# Machine-learning estimates for possibly hypothetical materials

| Crystal | Space group | Method | Remark | Highest-frequency Γ mode without LO–TO splitting [cm^-1] |
|---|---|---|---|---|
| ZnFe2(SbO4)2(OH)2 | #14 | ML-r²SCAN+U | without LO-TO splitting | 3476 |
| Mg3Ti2O7 | #36 | ML-r²SCANh | without LO-TO splitting | 804 |
| Ag2CdSnSe4 | #7 | ML-r²SCAN+rVV10 | without LO-TO splitting | 229 |
| GePdS4 | #68 | ML-r²SCAN+rVV10 | without LO-TO splitting | 419 |
| La15Ta2Nb3O35 | #2 | ML-r²SCAN | without LO-TO splitting | 805 |
| CsCuB2Te3O3 | #1 | ML-r²SCAN | without LO-TO splitting | 1463 |
| Th2Ni2InBi | #122 | ML-r²SCAN | without LO-TO splitting | 172 |
| Ga2Al4O7 | Ibca | ML-HSE06 | without LO-TO splitting | 901 |
| GdBiO3 | #185 | ML-r²SCAN | without LO-TO splitting | 610 |
| Cs3CuSn4 | #59 | ML-r²SCAN | without LO-TO splitting | 212 |
| TiSiSe3 | #148 | ML-r²SCAN+rVV10 | without LO-TO splitting | 535 |
| Ca4Ti11O26 | #1 | ML-r²SCAN | without LO-TO splitting | 853 |
| K2MnCdNiF10 | #1 | ML-r²SCAN+U | without LO-TO splitting | 617 |
| Zn2TeO5 | #6 | ML-r²SCAN | without LO-TO splitting | 788 |
| Cs12Ge4P2Pd3Se24 | P1 | ML-r²SCAN+rVV10 | without LO-TO splitting | 420 |
| LaAuSn | P63mc | ML-r²SCAN | without LO-TO splitting | 153 |
| CaFe2O4 | #62 | ML-r²SCAN+rVV10 | without LO-TO splitting | 658 |
| Mg3Al2Ge3O12 | #230 | ML-r²SCAN | without LO-TO splitting | 899 |
| Gd3AgP4Au2 | #14 | ML-r²SCAN | without LO-TO splitting | 329 |
| La4Ti5Al3O24 | P1 | ML-r²SCANh | without LO-TO splitting | 1052 |
| CsRbGe2B6O14 | #33 | ML-r²SCANh | without LO-TO splitting | 1503 |
| Mg14InAs7C8 | #107 | ML-r²SCAN | without LO-TO splitting | 1323 |
| PbZn2S3 | #43 | ML-r²SCANh | without LO-TO splitting | 334 |
| Sc6Ir7Ga16 | #225 | ML-r²SCAN | without LO-TO splitting | 258 |